Within ML-r2SCAN, the (001) surface of barium beryllium arsenide BaBe₂As₂ (space group Pnma) (from the bulk band edges) is found to have an ionisation energy of 3.3 eV.
Within ML-r2SCAN+rVV10, the (112) surface of sodium aluminum telluride Na₃AlTe₃ (space group Cmce) (from the bulk band edges) is found to have an ionisation energy of 4.8 eV.
Within ML-r2SCAN, the (110) surface of zinc thorium oxide ZnThO₃ (space group Pnma) (from the bulk band edges) is found to have an ionisation energy of 5.6 eV.
Within ML-HSE06, the (011) surface of K2Tl2S3 (space group P21/c) (from the bulk band edges) is found to have an ionisation energy of 4.1 eV.
Within ML-r2SCAN, the (100) surface of C12H13Cl3N4O (space group P-1) (from the bulk band edges) is found to have an ionisation energy of 5.6 eV.
Within ML-r2SCAN, the Cu₁₂Sb₂Mo₃O₂₀ (001) surface (space group P1̄) (from the bulk band edges) is found to have an ionisation energy of 5.4 eV.
Within ML-HSE06, the SiS₂ (010) surface (space group Ibam) (from the bulk band edges) is found to have an ionisation energy of 6.9 eV.
Within ML-r2SCAN, the Ga₂Se₃O₁₂ (010) surface (space group Pbcn) (from the bulk band edges) is found to have an ionisation energy of 10.2 eV.